Machine-learning estimates, not calculations

With ML-estimated HSE06, we obtain for Na on Si's site next to P on Si's site in 4H-SiC a binding energy associated with Na_Si(-1) + P_Si(+1) → Na_Si–P_Si(0) of 0.83 eV.